# Approximate values from a learned model (not first-principles results)

Formula  Space group  System  Functional  Four-phonon percentage of the total scattering rate of heat-carrying phonons
monoclinic KLi<sub>4</sub>ZnCdInTe<sub>6</sub>  C2/c  at T = 300 K  ML-DFT (r2SCAN)  20.7